Machine-learning estimates, not calculations

Formula	Method	Remark	Work of separation [J/m²]
cubic tin telluride (111)/rhombohedral NaHoS2(0001) interface	surrogate r2SCAN+rVV10	-	0.63
orthorhombic barium metasilicate (001)/orthorhombic aluminum tetraoxycarbide (010) interface	surrogate r2SCAN+rVV10	-	0.99
monoclinic hafnium triselenide (10-1)/cubic zirconia(110) interface	surrogate r2SCAN+rVV10	-	0.85
orthorhombic tantalum monoboride (001)/hexagonal beryllium oxide (10-10) interface	surrogate r2SCAN+rVV10	this method failed a lab check: work of separation	2.47